Estimated by a model fitted to DFT

compound, space group, system, functional, remark, result
BN, F-43m, first-neighbour pair formed by Be at an interstitial site and Si occupying one B site, ML-HSE06, shallow levels aren't counted, position of the +1/0 level above the VBM 5.15 eV
hexagonal La2O3, P-3m1, Nb_La-Se_O pair, estimated HSE06, shallow levels aren't counted, ε(0/-1) above the valence band maximum 4.83 eV
β-Ga2O3, -, Hf_Ga-Be_i complex, estimated HSE06, shallow levels aren't counted, transition level above valence band (+3/+1) 3.61 eV
monoclinic HfO2, -, single Na atom replacing Hf in the first coordination shell of the W_Hf substitutional defect, surrogate HSE06, shallow levels aren't counted, (+1/-1) level measured from the valence band maximum 1.13 eV